Estimates for ideal, clean interfaces

| formula | method | remark | work of separation W_sep [J/m2] |
|---|---|---|---|
| NiSi (111) on top of CaMgC2O6 (21-34) | estimated r2SCAN+rVV10 | this method failed a lab check: work of separation | 0.99 |
| Zr (0001) on top of Si2N2O (110) | estimated r2SCAN+rVV10 | this method failed a lab check: work of separation | 2.73 |
| cubic CuI (111)B on top of AlSb (111)B | estimated r2SCAN+rVV10 | - | 0.51 |
| NbTe4 (100) on top of Cu15Si4 (100) | estimated r2SCAN+rVV10 | - | 1.22 |
| TaSi2 (0001) on top of As2S3 (010) | estimated r2SCAN+rVV10 | this method failed a lab check: work of separation | 1.35 |
| MgB9N (0001) on top of orthorhombic BaTiO3 (010) | estimated r2SCAN+rVV10 | - | 1.29 |
| YAg (110) on top of VH2 (111) | estimated r2SCAN+rVV10 | - | 2.08 |
| ScGe (001) on top of NdGa2 (0001) | estimated r2SCAN+rVV10 | - | 2.11 |